Estimated by a model fitted to DFT

ML-estimated HSE06 gives Li replacing an Al atom paired with Ti at an Al site in corundum (Al2O3) (remark: shallow levels aren't counted) a transition level above valence band (+1/0) of 0.82 eV.
ML-HSE06 predicts that the Be_Ga-Ni_Ga pair in wurtzite GaN (space group P63mc) (remark: shallow levels aren't counted) has a transition level above valence band (+1/0) of 0.1 eV.
ML-predicted HSE06 predicts that the 1NN complex of one C atom in place of a host Zr atom with P occupying one Hf site in Hf0.5Zr0.5O2 in hafnia's polar orthorhombic form, with Hf and Zr in alternate (001) planes (remark: shallow levels aren't counted) has a thermodynamic +4/+3 level above the valence band of 0.47 eV.
surrogate HSE06 predicts that the P_Zr-O_i pair in baddeleyite (ZrO2) (remark: shallow levels aren't counted) has a (+2/+1) level measured from the valence band maximum of 1.03 eV.
ML-predicted HSE06 gives a complex of Hf in place of one Ca atom and substitutional W on the Ca sublattice in fluorite CaF2 (remark: shallow levels aren't counted) a ε(+4/+3) referenced to the valence band edge of 4.55 eV.
ML-HSE06 gives Re substituting for Hf paired with one O atom in an interstitial position at nearest-neighbour distance in HfO2 (space group Pca21) (remark: shallow levels aren't counted) a transition level above valence band (+3/+1) of 1.55 eV.
ML-estimated HSE06 gives the Nb_Si-Sn_Si complex in beta-Si3N4 (space group P63/m) (remark: shallow levels aren't counted) a ε(+1/0) − E_V of 3.12 eV.
ML-HSE06 predicts that a complex of lithium on the indium site and a N_i interstitial in zinc-blende InP (space group F-43m) (remark: shallow levels aren't counted) has a (+1/0) level measured from the valence band maximum of 0.28 eV.
ML-estimated HSE06 gives the B_Si-Fe_i pair in alpha-quartz SiO2 (remark: shallow levels aren't counted) a 0/-1 charge-state transition energy above the VBM of 5.86 eV.
surrogate HSE06 predicts that the first-neighbour pair formed by one B atom in place of a host Ge atom and an extra Cr atom between lattice sites in diamond-cubic Ge (space group Fd-3m) (remark: shallow levels aren't counted) has a +1/0 level relative to the VBM of 0.31 eV.
ML-estimated HSE06 predicts that the Li_Ga substitutional defect immediately neighbouring Ti substituting for Ga in zinc-blende GaAs (remark: shallow levels aren't counted) has a -1/-2 ionization level above the VBM of 1.29 eV.
surrogate HSE06 gives the W_Ga substitutional defect paired with one Re atom in place of a host Ga atom at nearest-neighbour distance in β-Ga2O3 (remark: shallow levels aren't counted) a transition level above valence band (+4/+3) of 1.65 eV.